Output of a DFT surrogate for real and hypothetical materials (not calculations):

Within ML-r²SCAN, HgAuF$_{5}$ (Amm2, no. 38) is found to have a cohesive energy with SOC of 2.58 eV per atom.